Machine-learning estimates, not calculations

Crystal & Symmetry & Case & Functional & Association energy for W(Hf)^{2+} + O(i)^{2-} -> (W(Hf)–O(i))^{0} (positive means attraction) [eV] \\
\hline
polar orthorhombic hafnium(IV) oxide & Pca21, #29 & O-W pair (O(i)–W(Hf)) & ML-estimated HSE06 hybrid DFT & 1.16 \\